Calculated results with some random noise added

| crystal | space group | case | functional | remark | result |
|---|---|---|---|---|---|
| B4 OZn | - | Ag–Li complex (Ag_Zn–Li_i) | approximate HSE06 | - | binding energy (positive if they attract) (Ag_Zn(-1) + Li_i(+1) → Ag_Zn–Li_i(0)) 1.07 eV |
| monoclinic HfO2 | P21/c | Ca on Hf's site next to S on O's site | approximate HSE06 | the host may rearrange around Ca_Hf(0) | binding energy (positive if they attract) (between neutral defects) 3.19 eV |
| diamond cubic Si | - | C–C complex (C_Si–C_Si) | approximate HSE06 | - | binding energy (positive if they attract) (Fermi level at the conduction band's bottom) -0.73 eV |
| wurtzite AlN | - | C–O complex (C_N–O_N) | approximate HSE06 | - | binding energy (positive if they attract) (Fermi level at mid-gap) 1.08 eV |
| wurtzite GaN | P63mc | Sc on Ga's site next to interstitial H | approximate HSE06 | - | binding energy (positive if they attract) (Sc_Ga(0) + H_i(-1) → Sc_Ga–H_i(-1)) 0.62 eV |
| indium gallium zinc oxide (InGaZnO4) | P2/m | Ga–vacancy complex (Ga_Zn–v_O), alloy in an ordered configuration | approximate HSE06 | - | binding energy (positive if they attract) (Ga_Zn(+1) + v_O(+2) → Ga_Zn–v_O(+3)) -0.98 eV |
| 4H-CSi | - | Si-site Ga adjacent to Si-site vanadium | approximate HSE06 | - | binding energy (positive if they attract) (Ga_Si(-1) + vanadium_Si(0) → Ga_Si–vanadium_Si(-1)) 0.13 eV |
| α-Al2O3 | - | Ca–H complex (Ca_Al–H_i) | approximate HSE06 | - | binding energy (positive if they attract) (Ca_Al(-1) + H_i(-1) → Ca_Al–H_i(-2)) 0.1 eV |
| hafnium zirconium oxide (HfZrO4) | Pc | Al–Sc complex (Al_Hf–Sc_Hf), alloy in an ordered configuration | approximate HSE06 | the host may rearrange around Al_Hf–Sc_Hf(+1); the host may rearrange around Al_Hf(+1); the host may rearrange around Sc_Hf(+1) | binding energy (positive if they attract) (Fermi level at the host's own trapped hole's level) 1.63 eV |